a-Ge79Te14Al7 by ML-r²SCAN (remark: a learned potential made the glass) -> static relative permittivity 23